ML estimates (not calculations):

Calculations on Ge(110) contacted by Y5Si3 with ML-DFT (r2SCAN) yield an interface energy E_int of -0.7 J m⁻². Calculations on H-terminated diamond(111) contacted by CuGa2 with ML-DFT (r2SCAN) yield an interface energy E_int of -0.3 J m⁻². Calculations on ScNi2 on InP(110) with ML-DFT (r2SCAN) yield an interface energy E_int of -0.2 J m⁻². With ML-DFT (r2SCAN), we obtain for HfB2 on BP(001) an interface energy E_int of 2.5 J m⁻². Calculations on GaAs(110) contacted by TaSi2 with ML-DFT (r2SCAN) yield an interface energy E_int of 1.6 J m⁻². With ML-DFT (r2SCAN), we obtain for BAs(001) contacted by Os an interface energy E_int of 2.0 J m⁻². With ML-DFT (r2SCAN), we obtain for IrGe on 3C-SiC(110) an interface energy E_int of 1.6 J m⁻². With ML-DFT (r2SCAN), we obtain for NbIr3 on ZnS(001) an interface energy E_int of 1.6 J m⁻².